Learned estimates of DFT results for known or invented materials (not first-principles results):

In$_{0.1875}$Ga$_{0.8125}$As$_{0.375}$Sb$_{0.625}$/GaSb on GaSb(001) by ML-HSE06+SOC (remark: this method failed a lab check) -> CBO (GaSb − In$_{0.1875}$Ga$_{0.8125}$As$_{0.375}$Sb$_{0.625}$) 0.43 eV
InGaP (In content 75%)/In$_{0.4375}$Al$_{0.125}$Ga$_{0.4375}$As on InP(001) by ML-HSE06+SOC (remark: this method failed a lab check) -> CBO (In$_{0.4375}$Al$_{0.125}$Ga$_{0.4375}$As − In$_{0.75}$Ga$_{0.25}$P) -0.20 eV
ZnMgTe (Zn content 93.75%)/GaSb on GaSb(001) by ML-HSE06+SOC (remark: this method failed a lab check) -> CBO (GaSb − Zn$_{0.9375}$Mg$_{0.0625}$Te) -0.60 eV
In$_{0.0625}$Al$_{0.75}$Ga$_{0.1875}$As/GaAsP (P content 56.25%) on GaAs(001) by ML-HSE06+SOC (remark: this method failed a lab check) -> CBO (GaAs$_{0.4375}$P$_{0.5625}$ − In$_{0.0625}$Al$_{0.75}$Ga$_{0.1875}$As) 0.04 eV
CdSe/ZnSTe (Te content 75%) on CdTe(001) by ML-HSE06+SOC (remark: this method failed a lab check) -> CBO (ZnS$_{0.25}$Te$_{0.75}$ − CdSe) 0.65 eV
In$_{0.25}$Ga$_{0.75}$As$_{0.375}$P$_{0.625}$/AlAsP (P content 50%) on GaAs(001) by ML-HSE06+SOC (remark: this method failed a lab check) -> CBO (AlAs$_{0.5}$P$_{0.5}$ − In$_{0.25}$Ga$_{0.75}$As$_{0.375}$P$_{0.625}$) -0.23 eV
GaAs$_{0.125}$P$_{0.625}$Sb$_{0.25}$/InAlP (In content 25%) on GaAs(001) by ML-HSE06+SOC (remark: this method failed a lab check) -> CBO (In$_{0.25}$Al$_{0.75}$P − GaAs$_{0.125}$P$_{0.625}$Sb$_{0.25}$) -0.40 eV
Al$_{0.875}$Ga$_{0.125}$As$_{0.9375}$P$_{0.0625}$/GaAs on GaAs$_{0.25}$Sb$_{0.75}$(001) by ML-HSE06+SOC (remark: this method failed a lab check) -> CBO (GaAs − Al$_{0.875}$Ga$_{0.125}$As$_{0.9375}$P$_{0.0625}$) -0.44 eV